orthorhombic Cu₂CdSiTe₂S₂ (space group Fmm2), substitutional Br on the S site (BrS); ML-r2SCAN with HSE06 band edges (remark: further charges may be stable); (0/-1) thermodynamic transition level above the valence band edge 1.14 eV
rhombohedral PdAu (space group R3̄m), (101̄4) facet; ML-r2SCAN+rVV10; WF 5.31 eV